Calculated results with some random noise added

Within approximate HSE06, a complex of an empty Zr lattice site and interstitial H at nearest-neighbour separation in Hf0.5Zr0.5O2 in hafnia's polar orthorhombic form, with Hf and Zr in alternate (001) planes is found to have a distance of the -1/-3 level below the conduction band of 4.5 eV.

Within approximate HSE06, the nearest-neighbour configuration of substitutional Mg on the Si site and the V_Si defect in 4H-SiC (remark: Mg_Si–v_Si(-3) can rearrange into a lower defect; Mg_Si–v_Si can rearrange into a lower defect; v_Si can rearrange into a lower defect) is found to have a binding energy for Mg_Si(-2) + v_Si(-1) → Mg_Si–v_Si(-3) of -0.94 eV.

A vacancy of O next to interstitial H in cuprite Cu2O was studied in approximate HSE06 (remark: the atom fills the vacancy), where its binding energy (attraction positive) for v_O(0) + H_i(+1) → v_O–H_i(+1) equals 0.95 eV.

Interstitial S atoms in charge state +2 in zircon, ZrSiO4 was studied in approximate r2SCAN, where its migration barrier (along [0 0 1]) equals 1.94 eV.